KYSi(GeN2)4 in P2_12_12, no. 18 by ML-r2SCAN+rVV10 => bulk modulus B 152 GPa
MnRuRh2GaSi in P3m1, no. 156 by ML-r²SCAN => bulk modulus B 220 GPa
La3Ti6InGe6Mo3 in P2_1/m, no. 11 by ML-r²SCAN => bulk modulus B 110 GPa
Ti3B4Se in R-3m, no. 166 by ML-r²SCAN => bulk modulus B 195 GPa
KLiCu2Te2 in C2/m, no. 12 by ML-r2SCAN+rVV10 => bulk modulus B 32.0 GPa
NdMg9SiBiSb in I4mm, no. 107 by ML-r²SCAN => bulk modulus B 48.2 GPa
MnAlF5 in Immm, no. 71 by ML-r2SCAN+U => bulk modulus B 106 GPa
C15H12BrNO in P2_1, no. 4 by ML-r2SCAN+rVV10 => bulk modulus B 11.7 GPa
Zr2InN in Immm, no. 71 by ML-r²SCAN => bulk modulus B 134 GPa
CaTiO3 in C2/c, no. 15 by ML-r²SCAN => bulk modulus B 94 GPa
BaCa3LaCr4O14 in P63/mmc by ML-r2SCAN+U => bulk modulus B 160 GPa
Ta2NbSe2S4 in Cmcm, no. 63 by ML-r²SCAN => bulk modulus B 37.6 GPa
Y4In15BiRh19 in Pmmm, no. 47 by ML-r2SCAN+rVV10 => bulk modulus B 153 GPa
Zr3Sc4Al30Ru10 in Im-3m by ML-r²SCAN => bulk modulus B 139 GPa
BaVF7 in P2_1/m, no. 11 by ML-r²SCAN => bulk modulus B 40.7 GPa
Ba3AcMg2In5Pd6 in P4mm by ML-r²SCAN => bulk modulus B 50.8 GPa